Formula & Functional & Barrier height Φ$_{Bn}$ [eV] \\
\hline
Cd(0001) on LaAlO3(10−14) (rhombohedral perovskite structure) & ML-r2SCAN+rVV10 with HSE06 band edges & 1.25 \\
Pd(001) on an Al-terminated LiAlO$_{2}$(101) (γ-LiAlO2 structure) substrate & ML-r2SCAN+rVV10 with HSE06 band edges & 3.73 \\
Pd(111) on MgTiO3(0001) (ilmenite structure) & ML-r2SCAN+rVV10 with HSE06 band edges & 2.81 \\
La(001) on a SnO$_{2}$(100) (rutile structure) substrate & ML-r2SCAN+rVV10 with HSE06 band edges & -0.66 \\
Sn(100) on a ZrO2-terminated BaZrO$_{3}$(001) (cubic perovskite structure) substrate & ML-r2SCAN+rVV10 with HSE06 band edges & 1.46 \\
CuZn(110) on a LiCl(110) (rock salt structure) substrate & ML-r2SCAN+rVV10 with HSE06 band edges & 4.11 \\
Hf(0001) on Sc2O3(110) (bixbyite structure) & ML-r2SCAN+rVV10 with HSE06 band edges & 1.19 \\
NiAl(110) on Sc2Si2O7(111) (thortveitite structure) & ML-r2SCAN+rVV10 with HSE06 band edges & 2.01 \\